These calculated values have been blurred a little, so none is exact.

For the migration barrier ΔEm in all three dimensions (upper limit) for interstitial Mg (Mg_i) diffusion in polar orthorhombic hafnium dioxide (doubly positive), the approximate DFT-r2SCAN value is 3.27 eV.
Going by approximate DFT-HSE06, the energy of segregation from the germanium interior to the interface for the GaAs/Ge(110) heterojunction with Sb replacing an interfacial Ge atom (1.46 x 10^14 cm^-2) should be about 0.0 eV.
Property: association energy (C_Al⁻¹ + V_O⁰ -> (C_Al–V_O)⁻¹, energy cost of separating the pair); system: the complex formed by an O-site vacancy and a C dopant on an Al site in corundum (aluminium oxide) (remark: C_Al–v_O(-1) can rearrange into a lower defect; C_Al–v_O can rearrange into a lower defect); approximate DFT-HSE06 value: 2.47 eV.
The short answer is that the approximate DFT-r2SCAN unrelaxed work of separation for Zr3Ir on amorphous Al2O3 (remark: a learned potential made the glass) is about 3.08 J/m2.
Note that the approximate r²SCAN with HSE06 band edges n-SBH for AlN(000-1) covered by ErGa3 (remark: this method failed its lab check; 4f levels left out) is about 2.43 eV.
